compound, space group, case, method, median relaxation time of heat-carrying phonons [ps]
SrMn2(PO4)2, P-1, at 300 K, ML-r2SCAN, 5
MnBaTe₂, Pmn2₁, temp. 300 K, ML-r²SCAN+rVV10, 11
Ba₂SnSe₃F₂, Pnma, temp. 300 K, ML-r2SCAN, 13
Ag₂TiWO₆, R3, temp. 300 K, ML-r2SCAN, 2.2